# Values estimated by a neural network for possibly hypothetical materials (not first-principles results)

Crystal & Space group & System & Method & Remark & Result \\
\hline
SrMg6O(PO4)4 & R-3m & (11-20) surface & ML-r2SCAN meta-GGA & - & ionization energy 5.43 eV \\
Mn5Zn2Si & I4/mmm & - & ML-r2SCAN meta-GGA & - & estimated VBM–CBM gap 0.00 eV \\
Cr & Im-3m & isolated Nb solute atom & ML-r2SCAN meta-GGA & - & heat of solution with respect to the pure elemental solute 0.77 eV \\
AsIn2SbTe4 & P2/m & - & ML-r2SCAN+rVV10 & - & free-carrier plasma frequency 2.51 eV \\
Sb3Zr/a-ZrO2 interface & - & - & ML-r2SCAN meta-GGA & a learned potential made the glass; this method failed a lab check & effective metal work function 4.25 eV \\
Pnma Nb2C(100) on C2/m Zn2V2O7(111) & - & - & ML-r2SCAN+rVV10 with HSE06 band edges & this method failed a lab check & ΦBn 0.34 eV \\
Mg2ZnF6 & I4/mmm & - & ML-r2SCAN meta-GGA & - & electron effective mass m* 0.56 m0 \\
amorphous Zr-Cu-Al-Sn (16 at.% Cu, 8 at.% Al and 6 at.% Sn, balance Zr) & - & - & ML-r2SCAN meta-GGA & a learned potential made the glass & energy of formation ΔEf -0.12 eV/atom \\